Surrogate-model predictions

{"formula": "quartz (SiO2)", "sg": "P3221", "case": "pair made of As at the Si position and Ba at the Si position (As_Si–Ba_Si)", "xc": "ML-hybrid DFT (HSE06)", "remark": "shallow levels aren't counted", "(+1/+2) double donor level above the valence band [eV]": 0.56}
{"formula": "hexagonal La2O3", "sg": "P-3m1", "case": "S on O's site next to interstitial Cu", "xc": "ML-estimated hybrid DFT (HSE06)", "remark": "shallow levels aren't counted", "(+5/+6) transition level above the valence band [eV]": 1.07}
{"formula": "3C-SiC", "case": "pair made of O at the C position and S at the C position (O_C–S_C)", "xc": "estimated hybrid DFT (HSE06)", "association energy (positive = bound) for (O_C-S_C)⁺¹ from O_C⁰ + S_C⁺² + e⁻ [eV]": 1}
{"formula": "GaN", "case": "pair made of Mn at the Ga position and Cr at an interstitial site (Mn_Ga–Cr_i)", "xc": "surrogate hybrid DFT (HSE06)", "association energy (positive = bound) for (Mn_Ga-Cr_i)⁺² from Mn_Ga⁰ + Cr_i⁺² [eV]": 1.38}
{"formula": "sinoite (Si2N2O)", "case": "pair made of C at the N position and K at an interstitial site (C_N–K_i)", "xc": "ML-predicted hybrid DFT (HSE06)", "remark": "shallow levels aren't counted", "(−2/0) transition level above the valence band [eV]": 6.09}
{"formula": "beta-Si3N4", "case": "pair made of Sb at the Si position and O at an interstitial site (Sb_Si–O_i)", "xc": "ML-predicted hybrid DFT (HSE06)", "remark": "shallow levels aren't counted", "(−2/−1) double acceptor level above the valence band [eV]": 5.39}
{"formula": "monoclinic ordered Hf0.5Zr0.5O2", "sg": "Pc", "case": "pair made of Mg at the Hf position and P at the Zr position (Mg_Hf–P_Zr), alloy with ordered site occupancy", "xc": "surrogate hybrid DFT (HSE06)", "remark": "shallow levels aren't counted", "(−5/−3) transition level above the valence band [eV]": 5.24}
{"formula": "cubic Y2O3", "sg": "Ia-3", "case": "C on O's site next to Ta on Y's site", "xc": "estimated hybrid DFT (HSE06)", "association energy (positive = bound) for (C_O-Ta_Y)⁺² from C_O⁰ + Ta_Y⁺² [eV]": 1.28}
{"formula": "ceria (CeO2)", "case": "pair made of Al at the Ce position and F at the O position (Al_Ce–F_O)", "xc": "ML-estimated hybrid DFT (HSE06)", "remark": "shallow levels aren't counted", "(0/+2) transition level above the valence band [eV]": 0.76}
{"formula": "AlN", "case": "pair made of In at the Al position and Li at the Al position (In_Al–Li_Al)", "xc": "ML-hybrid DFT (HSE06)", "association energy (positive = bound) for neutral defects [eV]": 0.08}
{"formula": "α-Al2O3", "case": "pair made of As at the O position and Be at the Al position (As_O–Be_Al)", "xc": "surrogate hybrid DFT (HSE06)", "association energy (positive = bound) for neutral defects [eV]": 2.88}
{"formula": "cuprite Cu2O", "case": "Mn diffusing interstitially, charge state +2", "xc": "ML-estimated hybrid DFT (HSE06)", "migration barrier [eV]": 0.57}
{"formula": "beta-Ga2O3", "sg": "C2/m", "case": "pair made of Ca at the Ga position and I at the O position (Ca_Ga–I_O)", "xc": "ML-hybrid DFT (HSE06)", "association energy (positive = bound) for (Ca_Ga-I_O)⁺¹ from Ca_Ga⁰ + I_O⁺¹ [eV]": 0.93}
{"formula": "InP", "case": "pair made of Cd at the In position and Sc at the In position (Cd_In–Sc_In)", "xc": "ML-hybrid DFT (HSE06)", "association energy (positive = bound) for neutral defects [eV]": 0.01}
{"formula": "GaAs", "case": "pair made of Mg at the Ga position and Y at the Ga position (Mg_Ga–Y_Ga)", "xc": "ML-hybrid DFT (HSE06)", "association energy (positive = bound) for (Mg_Ga-Y_Ga)⁻¹ from Mg_Ga⁻¹ + Y_Ga⁰ [eV]": -0.01}
{"formula": "ZnO", "case": "pair made of Co at an interstitial site and Mn at an interstitial site (Co_i–Mn_i)", "xc": "ML-predicted hybrid DFT (HSE06)", "association energy (positive = bound) for (Co_i-Mn_i)⁺⁴ from Co_i⁺² + Mn_i⁺² [eV]": -1.24}
{"formula": "monoclinic ZnGaInO4", "sg": "P2/m", "case": "pair made of Ge at the In position and Si at the Ga position (Ge_In–Si_Ga), alloy with ordered site occupancy", "xc": "ML-estimated hybrid DFT (HSE06)", "association energy (positive = bound) for neutral defects [eV]": -0.28}
{"formula": "MgO", "case": "pair made of C at the O position and Hf at the Mg position (C_O–Hf_Mg)", "xc": "ML-predicted hybrid DFT (HSE06)", "association energy (positive = bound) for (C_O-Hf_Mg)⁺⁴ from C_O⁺² + Hf_Mg⁺² [eV]": -1.26}
{"formula": "tetragonal SnO", "case": "Zr diffusing interstitially, charge state +2", "xc": "estimated hybrid DFT (HSE06)", "migration barrier [eV]": 1.13}
{"formula": "AlAs", "case": "pair made of P at the Al position and P at the As position (P_Al–P_As)", "xc": "ML-estimated hybrid DFT (HSE06)", "remark": "shallow levels aren't counted", "(0/+1) donor level above the valence band [eV]": 0.99}
{"formula": "fluorite CaF2", "case": "pair made of S at the F position and Cu at an interstitial site (S_F–Cu_i)", "xc": "ML-estimated hybrid DFT (HSE06)", "remark": "shallow levels aren't counted", "(+2/+3) triple donor level above the valence band [eV]": 2.48}
{"formula": "GaSb", "sg": "F-43m", "case": "Si migration by the interstitial mechanism, zinc-blende, charge 0", "xc": "estimated DFT (r2SCAN)", "migration barrier [eV]": 0.57}
{"formula": "monoclinic HfO2", "case": "pair made of W at the Hf position and W at the Hf position (W_Hf–W_Hf)", "xc": "estimated hybrid DFT (HSE06)", "association energy (positive = bound) for neutral defects [eV]": 0.17}
{"formula": "zircon (ZrSiO4)", "case": "pair made of Nb at the Zr position and F at an interstitial site (Nb_Zr–F_i)", "xc": "surrogate hybrid DFT (HSE06)", "remark": "shallow levels aren't counted", "(0/+1) donor level above the valence band [eV]": 0.97}
{"formula": "monoclinic ZrO2", "case": "Co diffusing interstitially, charge state +1", "xc": "ML-predicted DFT (r2SCAN)", "migration barrier [eV]": 2.88}
{"formula": "rutile GeO2", "case": "pair made of C at the Ge position and Cl at the O position (C_Ge–Cl_O)", "xc": "estimated hybrid DFT (HSE06)", "remark": "shallow levels aren't counted", "(0/+1) donor level below the conduction band [eV]": 0.08}
{"formula": "CuAu-I ordered In0.5Ga0.5As", "sg": "P-4m2", "case": "pair made of Ti at the Ga position and a vacancy on the In sublattice (Ti_Ga–V_In), alloy with ordered site occupancy", "xc": "ML-predicted hybrid DFT (HSE06)", "remark": "shallow levels aren't counted", "(−1/0) acceptor level above the valence band [eV]": 0.2}
{"formula": "Si", "case": "pair made of a substitutional N atom and K at an interstitial site (N_Si–K_i)", "xc": "surrogate hybrid DFT (HSE06)", "remark": "shallow levels aren't counted", "(0/+1) donor level above the valence band [eV]": 0.14}
{"formula": "tetragonal rutile SnO2", "case": "pair made of Li at the Sn position and Y at the Sn position (Li_Sn–Y_Sn)", "xc": "ML-predicted hybrid DFT (HSE06)", "remark": "shallow levels aren't counted", "(0/+1) donor level below the conduction band [eV]": 2.24}
{"formula": "bixbyite In2O3", "sg": "Ia-3", "case": "pair made of Al at the In position and Cl at the O position (Al_In–Cl_O)", "xc": "surrogate hybrid DFT (HSE06)", "association energy (positive = bound) for neutral defects [eV]": 0.38}
{"formula": "rutile TiO2", "sg": "P42/mnm", "case": "C on Ti's site next to W on Ti's site", "xc": "estimated hybrid DFT (HSE06)", "remark": "shallow levels aren't counted", "(+3/+4) transition level above the valence band [eV]": 0.26}
{"formula": "Ge", "case": "pair made of K at an interstitial site and N at an interstitial site (K_i–N_i)", "xc": "ML-predicted hybrid DFT (HSE06)", "association energy (positive = bound) for (K_i-N_i)⁺¹ from K_i⁺¹ + N_i⁰ [eV]": 0.56}